Neural-network predictions for known or invented materials (not first-principles results)

Crystal & Space group & Theory & Largest longitudinal e [C/m²] \\
\hline
Sr₃Ca₃Te₄P₂ & P-62m, no. 189 & ML-r2SCAN+rVV10 and r2SCAN & 0.09 \\
AgBTe2 & P21 & ML-DFT (r2SCAN) & 0.46 \\